* Rb2Zn2PaTe4 in C2/m: ML-r2SCAN+rVV10 m_e* 1.6 m_e
* hexagonal Hf in P63/mmc, No. 194, dilute Sc solute: ML-DFT (r2SCAN) E_sol relative to the pure solute element 0.0 eV
* YMg (100) (Pm-3m) contact on LiNbO2 (0001) (P63/mmc): ML-r2SCAN+rVV10 with HSE06 band edges (remark: this method failed a lab check) electron injection barrier 0.9 eV
* interface of Ga0.6875In0.3125As with Al0.375Ga0.625As0.75Sb0.25 grown on GaAs(001): ML-HSE06 + spin-orbit coupling (remark: this method failed a lab check) conduction band offset of Al0.375Ga0.625As0.75Sb0.25 with respect to In0.3125Ga0.6875As 0.6 eV
* monoclinic CuMn2(P2O7)2 in P21/c, No. 14: ML-r2SCAN+U and HSE06 ε_s 7
* amorphous Y66Sr22Sc12 oxynitride with 32% N: ML-DFT (r2SCAN) (remark: a learned potential made the glass) formation energy E_f -2.6 eV atom⁻¹
* amorphous Zr0.8Sr0.2O1.8 on 1L WSe2: ML-r2SCAN with hybrid band edges (remark: a learned potential made the glass; this method failed a lab check) conduction band offset (Zr0.8Sr0.2O1.8 minus WSe2) 2.0 eV
* NiB on 6H-SiC(000-1): ML-DFT (r2SCAN) interfacial energy γ 1.5 J/m2
* trigonal Mn4Ta2O9 in P-3c1, No. 165: ML-r2SCAN+U and HSE06 ε_s 16
* interface of InSb0.375As0.625 with Al0.75In0.25Sb grown on InAs(001): ML-HSE06 + spin-orbit coupling (remark: this method failed a lab check) conduction band offset of In0.25Al0.75Sb with respect to InAs0.625Sb0.375 1.2 eV
* rhombohedral YSi2SbTe6 in R3m, No. 160: ML-r2SCAN+rVV10 hole mass 0.8 m_e
* film of Rh (001) on Ta2O5 (100): ML-r2SCAN+rVV10 with HSE06 band edges electron injection barrier 1.4 eV
* rhombohedral LaY3Ni8 in R3m, No. 160: ML-DFT (r2SCAN) predicted E_gap 0.0 eV
* monoclinic Ti4WO11 in P21/m, No. 11, (10-1) face, from the bulk band edges: ML-hybrid DFT (HSE06) E_vac − E_VBM 8.5 eV
* amorphous GeO2–SrO (74 mol% GeO2, 26 mol% SrO): an ML model of a learned potential mass density (ρ) 3.8 g/cm3
* monolayer MoSi2N4 on Td-WTe2: ML-r2SCAN+rVV10 energy per unit area to separate the interface into unrelaxed slabs 0.3 J/m2